Machine-learning estimates for materials that may not exist (not first-principles results).

CuTcO₃ (Pnma, no. 62) was studied in ML-DFT-HSE06, where its electronic polarisability equals 8.2 Å³ per formula unit. Within ML-DFT-r2SCAN, MgTa₃Ru₄ (Pmmm, no. 47) is found to have a predicted band gap with spin-orbit coupling of 0.00 eV. Within ML-DFT-r2SCAN, the (010) face of Ag₃AsS₄ (silver thioarsenate) (Pmn2₁, no. 31) (from the bulk band edges) is found to have an electron affinity of 4.93 eV. Within ML-DFT-r2SCAN, CaNiAl2Ga (P4/mmm) is found to have a permittivity at 633 nm (ε1) of 5.9. Y8AlAs3Se4 (R-3m) was studied in ML-DFT-r2SCAN, where its elastic constant (C33) equals 122 GPa. MgHgSi₂As₄ (I4̄, no. 82) was studied in ML-DFT-r2SCAN, where its volume equals 23.9 Å³ per atom. Tl₂SrUS₄ (P2/m, no. 10) was studied in ML-r²SCAN+rVV10 shifted to the HSE06 gap, where its birefringence at long wavelengths equals 0.101. Within ML-DFT-r2SCAN, Sc15Ta15Cr2Pd3 (Cmce) is found to have a reflectance (650 nm) of 58.8 %. MnCrO₂ (R3̄m, no. 166) was studied in ML-r²SCAN+U, where its distance to the next conduction band of its spin equals 0.65 eV. Within ML-r²SCAN + SOC, BaCa8Sb6 (R-3) is found to have a valence spin splitting of 0.00 meV. NaNdO₂ (P6₃/mmc, no. 194) was studied in ML-r²SCAN shifted to the HSE06 gap, where its refractive index at 589 nm equals 1.89. La5Lu3Sb8 (R-3m) was studied in ML-r²SCAN+rVV10, where its longitudinal sound speed equals 3.95 km/s. NbV15Hf8O56 (R3) was studied in ML-DFT-r2SCAN, where its density equals 3.94 g/cm³. InAsS₃ (R3m, no. 160) was studied in ML-DFT-r2SCAN, where its electron polaron binding equals 32 meV. The (0001) face of ReSi₂ (rhenium disilicide) (P6₂22, no. 180) was studied in ML-DFT-r2SCAN, where its predicted gap at face equals 0.04 eV. Within ML-r²SCAN + SOC, CsNa₂P (Pmmn, no. 59) is found to have a valence spin splitting coefficient α of 0.0000 eV Å. Within ML-DFT-r2SCAN, Hf3Pd2Ga3 (P-62m) is found to have a universal anisotropy index of 0.88. Within ML-r²SCAN+rVV10, the Ag₃PO₄ (110)/hexagonal RuS₂ (0001) interface, coincidence cell 2 is found to have an interface dipole of 0.03 eV. K3LaU2Se6 (C2/m) was studied in ML-r²SCAN+rVV10, where its distance to the next valence band equals 0.005 eV. Within ML-DFT-r2SCAN, La₂AlO₃N (I4mm, no. 107) (at T = 300 K) is found to have a heat capacity weighted anharmonic linewidth percent of frequency of 2.65. Within ML-DFT-r2SCAN, La₂Cu₄AsP₃ (P4̄m2, no. 115) is found to have an elastic constant (C33) of 169 GPa. Within ML-r²SCAN+rVV10, Ag₂MgSnTe₂S₂ (Fmm2, no. 42) is found to have a vibrational free energy (200 K) of -8.6 meV/atom. Th₁₀Mg₃Fe₁₂Rh₁₅Pb₈ (Pmm2, no. 25) was studied in ML-DFT-r2SCAN, where its interband ε2 (2 eV) equals 22.2. Within ML-r²SCAN with HSE06 band edges, Cr on Hf's site in HfO2 (Pnma) (in the growth that favours it most) (remark: further charges may be stable) is found to have a formation energy with Fermi level at valence band top (charge +1) of 0.99 eV.